Machine-learning estimates, not calculations

crystal; theory; remark; interfacial work of separation [J/m2]
cubic V3Sb(111)/cubic Na2S(111) interface; ML-predicted r2SCAN+rVV10; this method failed a lab check: work of separation; 0.88
tetragonal Ga2AsP(112) [zincblende (110)]/cubic AlSb(110) interface; ML-predicted r2SCAN+rVV10; -; 0.8
hexagonal Ru(10-10)/tetragonal PbTiO3(100) interface; ML-predicted r2SCAN+rVV10; this method failed a lab check: work of separation; 2.14
cubic TiIr3(100)/cubic CsPbF3(100) interface; ML-predicted r2SCAN+rVV10; this method failed a lab check: work of separation; 1.27
F-43m BeSe(110) on Ima2 Ca2Ga2O5(010); ML-predicted r2SCAN+rVV10; -; 1.79
cubic Laves phase ZrW2(111)/hexagonal ZrNi3(0001) interface; ML-predicted r2SCAN+rVV10; -; 5.02
rhombohedral Bi3Se4(0001)/orthorhombic Cd2GeAs4(100) interface; ML-predicted r2SCAN+rVV10; this method failed a lab check: work of separation; 0.32
Fm-3m Co(110) on Pnma Ni2Ge(100); ML-predicted r2SCAN+rVV10; -; 3.44
L12 VRh3(110)/cubic Nb3Pt(110) interface; ML-predicted r2SCAN+rVV10; -; 5.76
Pnma Ni2Ge(101) on R-3m Sb2Te3(0001); ML-predicted r2SCAN+rVV10; this method failed a lab check: work of separation; 1.16
I41/amd MoB(001) on I4/mmm Gd2BiO2(103); ML-predicted r2SCAN+rVV10; -; 1.97
I4/mcm Ta5Si3(110) on R-3m MgAl2Se4(0001); ML-predicted r2SCAN+rVV10; this method failed a lab check: work of separation; 0.76
D88 Ti5Si3(0001)/rhombohedral Sb2Te3(0001) interface; ML-predicted r2SCAN+rVV10; this method failed a lab check: work of separation; 2.15
trigonal CaI2(0001)/hexagonal CaIn2P2(0001) interface; ML-predicted r2SCAN+rVV10; -; 0.28
hexagonal Ru7B3(0001)/cubic VH2(111) interface; ML-predicted r2SCAN+rVV10; -; 3.72
Rh(111) coating on Ta2B(101); ML-predicted r2SCAN+rVV10; this method has passed no lab check, and failed one on pairs that react; 5.53
L12 ThRh3(100)/Cu3Au-type PaIr3(100) interface; ML-predicted r2SCAN+rVV10; -; 5.97
trigonal IrGe4(10-11)/trigonal ZrS2(0001) interface; ML-predicted r2SCAN+rVV10; this method failed a lab check: work of separation; 0.46
fcc Pb(111)/β-YSF(0001) interface; ML-predicted r2SCAN+rVV10; this method failed a lab check: work of separation; 0.38
B20 PdGa(100)/rhombohedral NaRhO2(10-14) interface; ML-predicted r2SCAN+rVV10; this method failed a lab check: work of separation; 1.47
Os(0001) on TiO2(110) (rutile structure); ML-predicted r2SCAN+rVV10; this method failed a lab check: a work of adhesion's change between two substrates; 1.37
Pb(111) coating on Ta2O5(100); ML-predicted r2SCAN+rVV10; this method failed a lab check: a work of adhesion's change between two substrates; 0.41
Cmcm CaAg(010) on P-3m1 PtTe2(0001); ML-predicted r2SCAN+rVV10; -; 1.23
Pm-3m NdZn(100) on I-4 ZnGa2S4(100); ML-predicted r2SCAN+rVV10; this method failed a lab check: work of separation; 2.1
cubic TiRu(110)/trigonal CaI2(0001) interface; ML-predicted r2SCAN+rVV10; this method failed a lab check: work of separation; 0.31
Fm-3m Li2O(111) on R-3 ZnSnF6(01-12); ML-predicted r2SCAN+rVV10; -; 0.42
orthorhombic IrSi(011)/CaCu5-type ThIr5(10-10) interface; ML-predicted r2SCAN+rVV10; -; 3.68
rhombohedral KYS2(0001)/orthorhombic Ag2O3(110) interface; ML-predicted r2SCAN+rVV10; -; 0.9
Ce(001) on B-ended AlB2(0001) (aluminium diboride structure); ML-predicted r2SCAN+rVV10; this method has passed no lab check, and failed one on pairs that react; 3.86
cubic Laves phase PrPt2(110)/tetragonal Cu2HgGeS4(110) interface; ML-predicted r2SCAN+rVV10; this method failed a lab check: work of separation; 2.3
marcasite-type NiSb2(101)/cubic PbSe(100) interface; ML-predicted r2SCAN+rVV10; this method failed a lab check: work of separation; 0.67
tetragonal NbPd3(112)/bcc Cs(110) interface; ML-predicted r2SCAN+rVV10; -; 1.17